{"formula": "KTa0.5Sb0.5O3/YSc0.25In0.75O3 heterojunction on Ba0.5Pb0.5TiO3(001)", "xc": "an ML model of a dielectric-dependent hybrid with spin–orbit coupling", "remark": "this method failed a lab check", "electron barrier from KTa0.5Sb0.5O3 into YSc0.25In0.75O3 [eV]": 0.82}
{"formula": "Cs3 F4 Li1 (310) surface", "sg": "C2/m", "case": "from the bulk band edges", "xc": "ML-r2SCAN meta-GGA", "E_vac − E_VBM [eV]": 6.00}
{"formula": "RhO2 on Si(111), with segregated F", "xc": "ML-r2SCAN with HSE06 band edges", "remark": "this method failed a lab check", "Schottky barrier height for electrons [eV]": 0.54}
{"formula": "amorphous Si62Zr38 oxynitride with 43% N", "xc": "ML-r2SCAN with HSE06's shift", "remark": "a learned potential made the glass; this method failed a lab check", "predicted Tauc gap [eV]": 3.74}
{"formula": "monolayer MoSi2N4 on Ga(010)", "xc": "ML-r2SCAN+rVV10 with HSE06 band edges", "remark": "this method failed a lab check", "Schottky barrier height for electrons [eV]": 0.79}
{"formula": "amorphous Hf86Sc8Bi6 oxide", "xc": "ML-r2SCAN+rVV10", "remark": "a learned potential made the glass", "formation energy per atom (E_form) [eV/atom]": -3.63}
{"formula": "AgInS2", "sg": "Fd-3m", "case": "(210) surface", "xc": "ML-r2SCAN meta-GGA", "E_vac − E_VBM [eV]": 5.41}
{"formula": "cubic LiCl(100) covered by tetragonal Sr2TiO4(001)", "xc": "ML-r2SCAN+rVV10", "remark": "this method failed a lab check", "work of separation W_sep [J/m²]": 0.76}
{"formula": "germanium diphosphide (010) surface", "sg": "Pbam", "case": "from the bulk band edges", "xc": "ML-r2SCAN+rVV10", "E_vac − E_VBM [eV]": 5.55}
{"formula": "Hf14 N9 Nb2 O14 (0001) surface", "sg": "R-3m", "xc": "ML-r2SCAN meta-GGA", "surface formation energy [J/m²]": 0.24}
{"formula": "Bi1 Hf1 Pd6", "sg": "P4/mmm", "xc": "ML-r2SCAN meta-GGA", "intraband plasma frequency [eV]": 3.33}
{"formula": "Ca2MnGe2O7", "sg": "Cc", "xc": "ML-r2SCAN+U", "modulus of rigidity (G) [GPa]": 31.1}